ML estimates for known or invented materials (not simulated directly).

We ran ML-r2SCAN+rVV10 on Bi3Te2Se (P-3m1) and found that its bulk modulus B is 30 GPa.
We ran ML-r²SCAN on tetragonal SrCaTaN3 (#85) and found that its bulk modulus B is 81 GPa.
When Mg2TiAg3AsO8 (P-1) is calculated with ML-r²SCAN, the bulk modulus B is 127 GPa.
When Ca12BeZn3Ga12Ge8 (Cmm2) is calculated with ML-r²SCAN, the bulk modulus B is 57 GPa.
When SnGa4S7 (Pmn21) is calculated with ML-r²SCAN, the bulk modulus B is 25 GPa.
We ran ML-r²SCAN on Sr2Au2Ga3 (C2/m) and found that its bulk modulus B is 55 GPa.
When cubic YCaP (#198) is calculated with ML-r²SCAN, the bulk modulus B is 55 GPa.
We ran ML-r2SCAN+U on tetragonal Ba2CaMgFe2O9 (#107) and found that its bulk modulus B is 126 GPa.
When tetragonal Cr9Fe3Bi4 (#99) is calculated with ML-r²SCAN, the bulk modulus B is 51 GPa.
We ran ML-r2SCAN+rVV10 on monoclinic Nd4In2BiTe2Se (#8) and found that its bulk modulus B is 56 GPa.
When tetragonal Rh2IrSb3 (#123) is calculated with ML-r²SCAN, the bulk modulus B is 164 GPa.
When tetragonal Ti3Hf (#86) is calculated with ML-r2SCAN+rVV10, the bulk modulus B is 107 GPa.